# A fitted model's guesses for real and hypothetical materials (not simulated directly)

UO2(HSeO4)2 [P21/c]
functional: ML-DFT (r2SCAN)
hole mass: 13.5 m_e

C3H5N4NaO6 [P2_1/c]
functional: ML-DFT (r2SCAN)
electronic permittivity by r2SCAN: 2.64

KCuHfSe3 [Cmcm], (310) surface
functional: ML-DFT (r2SCAN)
ionization potential: 4.49 eV

HfTe2O6 [P2_1]
functional: ML-r2SCAN and r2SCAN+rVV10
static dielectric constant: 12.2

W3ZrC6 [P6_3/mcm]
functional: ML-DFT (r2SCAN)
shear modulus: 191 GPa

non-crystalline Ge30As9Se61
functional: an ML model of a learned potential
density: 4.15 g/cm³

amorphous Si58Ni29La13 oxide
functional: ML-r2SCAN+rVV10
remark: a learned potential made the glass
density: 3.53 g/cm³

MgAg2SiS4 [Pc], Vac_S^{×}, S-rich
functional: ML-r2SCANh
formation energy: 2.77 eV

non-crystalline Si0.53Y0.27La0.2O1.219N0.364
functional: an ML model of a learned potential
density: 4.28 g/cm³

NpK5O6 [C2/m], Vac_O^{×}, O-rich
functional: ML-r2SCAN+U
formation energy: 2.55 eV

trigonal Pr2O2Se(01-11) with a hexagonal NbB2(10-11) overlayer
functional: ML-r2SCAN+rVV10 with HSE06 band edges
remark: this method failed a lab check; 4f levels left out
electron barrier: 1.15 eV

amorphous Ni82Y18 oxide
functional: ML-r2SCAN+rVV10
remark: a learned potential made the glass
density: 5.63 g/cm³

Ba3SrTi4O12 [I4mm], (001) surface, from the bulk band edges
functional: ML-hybrid DFT (HSE06)
ionization potential: 5.26 eV

Rh2PuSi2 [I4/mmm]
functional: ML-DFT (r2SCAN)
bulk modulus: 152 GPa

Y2SiO5 [P2_1/c], vacancy-mediated yttrium self-diffusion, ion charge: 3, path: the easiest
functional: ML-r2SCAN on a learned potential's paths
migration barrier: 2.35 eV

Cr4Nb2Sc3B12 [R-3m]
functional: ML-DFT (r2SCAN)
plasma frequency: 2.10 eV

CaGe2N2 [R-3m]
functional: ML-DFT (r2SCAN)
mean lattice thermal conductivity with one isotope of each element at 300 K by the Boltzmann equation in r2SCAN: 16.6 W/(m K)

Y2CdO4 [Fd-3m], Y_i
functional: ML-r2SCAN with HSE06 band edges
remark: further charges may be stable
transition level above valence band (+1/0): 4.06 eV

C12H12CuN4O4 [C2/c], Vac_N, in the growth that favours it most
functional: ML-r2SCAN with HSE06 band edges
remark: further charges may be stable
formation energy with Fermi level in mid gap: 1.98 eV

AlAs0.25Sb0.75/InAs on GaSb(001)
functional: ML-HSE06 with spin–orbit coupling
remark: this method failed a lab check
electron barrier from the first layer into the second: -1.24 eV

non-crystalline Si46Te18Se36
functional: ML-r2SCAN+rVV10
remark: a learned potential made the glass
Young's modulus: 24.7 GPa

Cd2MgSeS2 [Cc]
functional: ML-r2SCAN+rVV10
hole mass: 1.13 m_e

non-crystalline 73.9SiO2·17.4TiO2·8.7K2O
functional: ML-r2SCAN+rVV10
remark: a learned potential made the glass
Young's modulus: 50.4 GPa

TaN(110)/ML MoSe2 contact
functional: ML-r2SCAN+rVV10
unrelaxed work of separation: 1.43 J/m²